A fitted model's guesses for known or invented materials (not first-principles results).

Mg2Y/H-terminated diamond(110) Schottky junction / ML-r2SCAN with HSE06 band edges (remark: this method failed a lab check) / ΦBn 4.66 eV
In2CTe [I-42d], indium vacancy defect (v_In), in the growth regime where the defect forms most readily / ML-r2SCAN with HSE06 band edges (remark: further charges may be stable) / formation energy ΔEf with the Fermi level at the center of the bandgap 3.16 eV